Estimated by a model fitted to DFT

Crystal, Space group, System, Theory, Migration barrier [eV]
bixbyite In2O3, -, "migration of the carbon interstitial, doubly positive", ML-r²SCAN, 1.58
Cu2O, Pn-3m, "Br migration by the interstitial mechanism, cuprite, charge +3", ML-predicted HSE06, 0.79
hexagonal BN, -, "migration of the gold interstitial, net charge 0", surrogate r²SCAN, 0.25
YF3, Pnma, "Cu migration by the interstitial mechanism, orthorhombic, charge +2", surrogate r²SCAN, 1.41
4H-SiC, -, "diffusion of carbon-site chromium via carbon vacancies, singly positive", ML-estimated r²SCAN, 5.39
zinc-blende InP, -, "migration of the platinum interstitial, net charge 0", surrogate r²SCAN, 0.75
zinc-blende GaP, -, "migration of the nitrogen interstitial, singly negative", ML-r²SCAN, 1.45
zinc-blende CdTe, -, "migration of the molybdenum interstitial, singly positive", ML-r²SCAN, 0.74
zinc-blende ZnS, -, "migration of the hafnium interstitial, doubly positive", estimated r²SCAN, 1.25
fluorite-type CaF2, -, "migration of the barium interstitial, doubly positive", estimated r²SCAN, 1.86
fluorite-type CoSi2, -, diffusion of cobalt-site carbon via cobalt vacancies, ML-estimated r²SCAN, 2.76
wurtzite BeO, -, "migration of the selenium interstitial, doubly negative", ML-HSE06, 2.19
bulk 2H-WS2, -, "migration of the chromium interstitial, doubly positive", surrogate r²SCAN, 1
bixbyite Sc2O3, -, "diffusion of scandium-site tungsten via scandium vacancies, doubly negative", ML-estimated r²SCAN, 3.21
ZnO, P63mc, "C migration by the vacancy mechanism, wurtzite, on Zn's site, paired with a vacancy of Zn, charge -2", ML-predicted HSE06, 2.26
β-Si3N4, -, "migration of the scandium interstitial, singly positive", surrogate r²SCAN, 0.4
ordered ferroelectric HfZrO4, -, "migration of the iron interstitial, net charge 0", ML-predicted r²SCAN, 1.11
Ge, Fd-3m, "Si migration by the vacancy mechanism, diamond-cubic, on Ge's site, paired with a vacancy of Ge, charge -2", ML-HSE06, 1.34
anatase TiO2, -, "migration of the vanadium interstitial, triply positive", estimated HSE06, 1.2
β-Ga2O3, -, "diffusion of gallium-site tungsten via gallium vacancies, net charge 0", surrogate r²SCAN, 3.03
corundum Al2O3, -, "migration of the germanium interstitial, doubly negative", ML-predicted r²SCAN, 1.62
rutile GeO2, -, "migration of the bromine interstitial, triply positive", ML-HSE06, 1.73
TaC, Fm-3m, "I migration by the vacancy mechanism, rock-salt, on Ta's site, paired with a vacancy of Ta", ML-r²SCAN, 4.52
SnO, P4/nmm, "Ti migration by the interstitial mechanism, tetragonal, charge +4", ML-estimated r²SCAN, 1.06